Surrogate-model predictions

cubic yttrium dodecaboride (100) on a tetragonal strontium peroxide (001) substrate; estimated r2SCAN+rVV10 (remark: this method failed a lab check: work of separation); W_sep 3.6 J m-2
hexagonal lithium peroxide (10-12) on a trigonal tellurium (10-10) substrate; estimated r2SCAN+rVV10; W_sep 0.6 J m-2
hexagonal tantalum disulfide (0001) on a tetragonal bismuth oxybromide (001) substrate; estimated r2SCAN+rVV10 (remark: this method failed a lab check: work of separation); W_sep 0.2 J m-2
Fm-3m PbSe(100) on P4/nmm Bi2OS2(001); estimated r2SCAN+rVV10; W_sep 0.4 J m-2
cubic cobalt aluminide (110) on an orthorhombic ZrPtGe (100) substrate; estimated r2SCAN+rVV10; W_sep 3.7 J m-2
C2/m CoGe(001) on I4/m Hf5Te4(110); estimated r2SCAN+rVV10; W_sep 2.3 J m-2
hexagonal Nb5N6 (10-10) on an orthorhombic dinickel silicide (100) substrate; estimated r2SCAN+rVV10; W_sep 3.8 J m-2
cubic ScPt (110) on a monoclinic lanthanum tantalate (100) substrate; estimated r2SCAN+rVV10 (remark: this method failed a lab check: work of separation); W_sep 1.4 J m-2
Co2Si-type dinickel germanide (001) on a cubic YIr2 (100) substrate; estimated r2SCAN+rVV10; W_sep 3.7 J m-2
tetragonal niobium arsenide (101) on a trirutile magnesium antimonate (100) substrate; estimated r2SCAN+rVV10 (remark: this method failed a lab check: work of separation); W_sep 2.6 J m-2
monoclinic molybdenum dioxide (010) on a tetragonal K2MgH4 (001) substrate; estimated r2SCAN+rVV10 (remark: this method failed a lab check: work of separation); W_sep 1.2 J m-2
P4/nmm InBi(001) on F-43m DyNiSb(110); estimated r2SCAN+rVV10 (remark: this method failed a lab check: work of separation); W_sep 1 J m-2
Fm-3m VN(100) on P21/c Co2Al9(001); estimated r2SCAN+rVV10; W_sep 2.1 J m-2
hexagonal cobalt (10-10) on an orthorhombic Y4C5 (100) substrate; estimated r2SCAN+rVV10; W_sep 2.3 J m-2
trigonal Ti6O (0001) on a cubic germanium telluride (111) substrate; estimated r2SCAN+rVV10 (remark: this method failed a lab check: work of separation); W_sep 2.8 J m-2
rhombohedral thallium bismuth telluride (01-12) on a cubic zinc gallate (110) substrate; estimated r2SCAN+rVV10; W_sep 0.8 J m-2
face-centered cubic palladium (111) on a cubic indium phosphide (110) substrate; estimated r2SCAN+rVV10 (remark: this method failed a lab check: work of separation); W_sep 2.6 J m-2
I4/mmm Ba2ZnN2(001) on F-43m ZnTe(110); estimated r2SCAN+rVV10; W_sep 0.6 J m-2
rhombohedral RbErO2 (0001) on a rhombohedral SmSI (0001) substrate; estimated r2SCAN+rVV10; W_sep 0.3 J m-2
orthorhombic cadmium diphosphide (100) on a chalcopyrite silver aluminum telluride (110) substrate; estimated r2SCAN+rVV10; W_sep 0.4 J m-2
cubic LuRh2 (110) on a cubic gallium phosphide (110) substrate; estimated r2SCAN+rVV10 (remark: this method failed a lab check: work of separation); W_sep 2.9 J m-2
tetragonal iron platinum (101) on a hexagonal thulium (0001) substrate; estimated r2SCAN+rVV10; W_sep 4 J m-2
P21/m ZrTe3(001) on R-3m PdCoO2(01-15); estimated r2SCAN+rVV10; W_sep 1.3 J m-2
trigonal Cs2PtC2 (10-10) on a cubic SiGe (110) substrate; estimated r2SCAN+rVV10; W_sep 0.5 J m-2
Re(0001) on ZrC(110) (rock salt structure); estimated r2SCAN+rVV10 (remark: this method has passed no lab check, and failed one on pairs that react); W_sep 4.9 J m-2
R-3m KPrO2(10-14) on F-43m ZnS(100); estimated r2SCAN+rVV10; W_sep 1 J m-2
Cmcm Ca3VN3(010) on P-3m1 Ba5Nb4O15(0001); estimated r2SCAN+rVV10; W_sep 1 J m-2
body-centered cubic tantalum (110) on a γ-Ni (100) substrate; estimated r2SCAN+rVV10; W_sep 5.2 J m-2
NaCl-type terbium arsenide (100) on a face-centered cubic rhodium (110) substrate; estimated r2SCAN+rVV10; W_sep 3.1 J m-2
CuPd (110)–Pb-terminated lead titanate (100) (tetragonal perovskite structure) interface; estimated r2SCAN+rVV10 (remark: this method failed a lab check: a work of adhesion's change between two substrates); W_sep 1.1 J m-2
trigonal silicon ditelluride (01-11) on a cubic ruthenium aluminide (110) substrate; estimated r2SCAN+rVV10; W_sep 2.4 J m-2
tetragonal TiGa3 (001) on a normal spinel magnesium indium sulfide (100) substrate; estimated r2SCAN+rVV10 (remark: this method failed a lab check: work of separation); W_sep 1.6 J m-2